compound	space group	system	functional	H adsorption energy (r2SCAN) [eV]
CeThN2	R-3m	(10-14) surface	ML-DFT (r2SCAN)	-0.5